Learned estimates of DFT results

Calculations on K3PrF6 [No. 14] with ML-r2SCAN (remark: 4f levels left out) yield a predicted band-gap energy of 7.4 eV.